According to ML-G0W0 with spin-orbit coupling, RaSn2Se3 [P21/m] has an estimated band gap of 1.73 eV.
At the ML-DD-RSH-CAM with spin-orbit coupling level, SrCa$_2$O$_3$ [P$\bar{3}$m1] shows an estimated band gap of 6.66 eV.
According to ML-HSE06+D3, Cs$_2$SnGeS$_2$Se$_2$ [P$\bar{4}$2$_1$m] has an estimated band gap of 2.42 eV.
According to ML-HSE06, RbPbSb [P6$_3$mc] has an estimated band gap of 0.56 eV.
According to ML-HSE06, Na$_3$GdCl$_6$ [R3] has an estimated band gap of 6.34 eV.
At the ML-HSE06 level, Mg$_3$Ga$_4$GeSb$_{12}$ [Cmc2$_1$] shows an estimated band gap of 0.68 eV.
According to ML-HSE06, CuMoO$_2$ [I$\bar{4}$2d] has an estimated band gap of 0.04 eV.
At the ML-HSE06 level, GaTlO$_3$ [P2$_1$] shows an estimated band gap of 1.64 eV.